Surrogate-model predictions for materials that may not exist (not calculations).

Crystal, Method, Remark, Electron barrier height [eV]
NbRh3(111) on K2Se(111), ML-r²SCAN+rVV10 with HSE06 band edges, this method failed a lab check, 0.25
Cu(110) on Y2Ge2O7(001), ML-r²SCAN+rVV10 with HSE06 band edges, this method failed a lab check, 1.38
I4/mcm Nb5Si3(100) on Fm-3m CoO(100), ML-r²SCAN+rVV10 with HSE06 band edges, this method failed a lab check, 2.06
Ti8C5(0001) on HfS2(0001), ML-r²SCAN+rVV10 with HSE06 band edges, this method failed a lab check, 0.16
"Fm-3m HfC(100) on P3121 Te(10-10), fit 2", ML-r²SCAN+rVV10 with HSE06 band edges, this method failed a lab check, 0.40
TiN(100) on rhombohedral MoS2(0001), ML-r²SCAN+rVV10 with HSE06 band edges, this method failed a lab check, 0.29
NbB(010) on CuInTe2(103), ML-r²SCAN+rVV10 with HSE06 band edges, this method failed a lab check, 0.43
NbSe3(001) on Dy2O3(110), ML-r²SCAN+rVV10 with HSE06 band edges, this method failed a lab check; 4f levels left out, 3.21
Co2Si(100) on LaBO3(101), ML-r²SCAN+rVV10 with HSE06 band edges, this method failed a lab check, 2.78
WB2(0001) on Y2GeO5(20-1), ML-r²SCAN+rVV10 with HSE06 band edges, this method failed a lab check, 1.60
Ag(100) on FeGa3(001), ML-r²SCAN+rVV10 with HSE06 band edges, this method failed a lab check, 0.50
HfRu(110) on BaMoO4(001), ML-r²SCAN+rVV10 with HSE06 band edges, this method failed a lab check, 0.75